Q: What does ML-r2SCAN+rVV10 give for monolayer ZrNCl on TiN(100)?
A: The unrelaxed separation energy per unit area is 0.80 J/m^2.

Task: estimate the ML-r2SCAN+rVV10 result for the Cu (100)/PdSe$_2$ monolayer contact.
Answer: unrelaxed separation energy per unit area 2.01 J/m^2

Q: What does ML-r2SCAN+rVV10 give for the Hf (0001)/MoSe$_2$ monolayer contact?
A: The unrelaxed separation energy per unit area is 2.11 J/m^2.

Task: estimate the ML-r2SCAN+rVV10 result for the TaN (100)/ZrNCl monolayer contact.
Answer: unrelaxed separation energy per unit area 1.36 J/m^2